Approximate values from a learned model for materials that may not exist.

At the ML-r2SCAN level, Y dissolved in Ti at 700 K shows a free energy of segregation to grain boundaries of -0.26 eV.
At the ML-r2SCAN level, Sr dissolved in Cu at 400 K shows a free energy of segregation to grain boundaries of -2.00 eV.
According to ML-r2SCAN, H dissolved in Cu at 450 K has a free energy of segregation to grain boundaries of -0.23 eV.
According to ML-r2SCAN, Sb dissolved in Co at 700 K has a free energy of segregation to grain boundaries of -0.67 eV.
According to ML-r2SCAN, Be dissolved in Pt at 900 K has a free energy of segregation to grain boundaries of -0.36 eV.
According to ML-r2SCAN, N in Co at 650 K has a free energy of segregation to grain boundaries of -0.62 eV.
At the ML-r2SCAN level, Zr dissolved in Ru at 500 K shows a free energy of segregation to grain boundaries of -0.66 eV.
According to ML-r2SCAN, Sn in Pd at 400 K has a free energy of segregation to grain boundaries of -0.28 eV.